Task: estimate the ML-r2SCAN result for a neutral scandium vacancy (VSc) in Ag8 Sc3 (P-4m2) (under scandium-rich conditions).
Answer: energy of formation 2.0 eV

Q: What does ML-HSE06+SOC give for Si0.8125Ge0.125Sn0.0625/Si on Si0.75Ge0.25(001) (remark: this method failed a lab check)?
A: The valence band offset ΔEv (positive if lower in the second layer) is 0.3 eV.

Task: estimate the ML-r2SCAN with hybrid band edges result for a-Si0.9P0.1O2.05 deposited on 3C-SiC (remark: a learned potential made the glass; this method failed a lab check).
Answer: conduction band offset ΔEc (positive if lower in the semiconductor) 3.7 eV

Q: What does ML-RPBE give for the (100) surface of ZrBi2As3 (C2/m)?
A: The Ead of H using RPBE is 0.3 eV.

Task: estimate the ML-r2SCAN+rVV10 result for Cr2 In1 Te8 V2 (Imm2).
Answer: bulk elastic modulus 46 GPa

Task: estimate the ML-r2SCAN+U result for Rb2TlCrF6 (Fm-3m).
Answer: estimated band gap Eg 4.1 eV

Task: estimate the ML-r2SCAN result for amorphous strontium silicon oxynitride (Sr0.53Si0.47O1.342N0.086) (remark: a learned potential made the glass).
Answer: ε(0) 10

Task: estimate the ML model of a learned potential result for a-S0.55As0.23Ga0.22.
Answer: mass density 3.3 g/cm^3

Q: What does ML-r2SCAN+rVV10 with HSE06 band edges give for P3121 BeF2(10-11) on Pnma La2TiO5(001)?
A: The valence band offset ΔEv (positive if lower in the substrate) is -4.1 eV.

Q: What does ML-r2SCAN+rVV10 give for a tetragonal KN3(112)/rhombohedral GeSb2Te4(0001) junction (remark: this method failed a lab check)?
A: The work of separation is 0.2 J/m2.

Task: estimate the ML-r2SCAN result for ordered Mg2.5Zn0.5Pd (Pbam).
Answer: estimated band gap Eg 0.0 eV

Q: What does an ML model of a dielectric-dependent hybrid+SOC give for the junction between β-Ga0.5Al1.5O3 and β-Ga1.75In0.25O3, coherently strained to (−201)-oriented β-Ga2O3 (remark: this method failed a lab check)?
A: The conduction band offset ΔEc (positive if lower in the first layer) is -1.3 eV.

Q: What does ML-r2SCAN+rVV10 give for Ba2 Cs1 I5 (Immm) (remark: without LO-TO splitting)?
A: The highest optical phonon frequency at Γ is 123 cm⁻¹.

Task: estimate the ML-r2SCAN+rVV10 result for Ce1 Mn1 Rb1 S3 (Cmcm).
Answer: formation energy from the elements -1.8 eV per atom

Q: What does ML-r2SCAN+rVV10 with HSE06 band edges give for the trigonal SrSb2O6(11-20)/trigonal TiS2(0001) heterointerface?
A: The valence band offset ΔEv (positive if lower in the substrate) is -2.6 eV.

Task: estimate the ML-r2SCAN result for Ge2 Hg1 S2 (R-3m).
Answer: optical permittivity ε_opt 11

Q: What does ML-r2SCAN give for the (20-25) surface plane of Ag1 In4 Mg6 Mn2 (R-3m)?
A: The ΔE_CO* (r2SCAN) is -1.1 eV.

Task: estimate the ML-r2SCAN+rVV10 result for amorphous Al57La43 oxynitride with 20% N (remark: a learned potential made the glass).
Answer: elastic modulus 104 GPa

Q: What does ML-r2SCAN give for Ag2 Bi1 Pt1 (P4/mmm)?
A: The formation energy from the elements is 0.0 eV per atom.

Q: What does ML-r2SCAN give for a-Ti0.69La0.16Zr0.15O1.92 (remark: a learned potential made the glass)?
A: The ε(0) is 29.

Task: estimate the ML-r2SCAN with hybrid band edges result for a-Sc0.7Si0.3O1.65 deposited on Ga2AsSb (remark: a learned potential made the glass; this method failed a lab check).
Answer: conduction band offset ΔEc (positive if lower in the semiconductor) 3.0 eV

Q: What does ML-r2SCAN+rVV10 with HSE06 band edges give for a sulfur vacancy (VS) in K2 Mn1 S6 Zr2 (C2/m) (remark: further charges may be stable)?
A: The ε(-/0) − Ev is 2.2 eV.

Task: estimate the ML-r2SCAN result for Ag1 Ca2 Cu1 P2 (P-6m2).
Answer: shear modulus 46 GPa

Task: estimate the ML model of a learned potential result for amorphous Ta37Al35Si28 oxide.
Answer: mass density 4.4 g/cm^3